Surrogate-model predictions

1. Bi (0001)/YTaO4 (010) interface: estimated r2SCAN+rVV10 (remark: this method failed a lab check: a work of adhesion's change between two substrates) interfacial work of separation 0.36 J/m^2